Surrogate-model predictions

## FeSi-type CoSi(110)/Na(110) interface
ML-predicted r2SCAN+rVV10 results
remark: this method has passed no lab check, and failed one on pairs that react
ideal work of separation: 1.5 J/m^2

## I-42d CuAlSe2(103) covered by Pnnm FeAs2(010)
ML-predicted r2SCAN+rVV10 results
ideal work of separation: 0.77 J/m^2